A fitted model's guesses (not first-principles results):

We ran ML-r²SCAN+rVV10 on Pm-3m MgPd(111) on P63/mmc Hf(0001), fit 2 and found that its contact potential is -0.19 eV.
We ran ML-r²SCAN+rVV10 on a film of trigonal dititanium oxide (0001) on C15 HfMo₂(100) and found that its contact potential is 1.02 eV.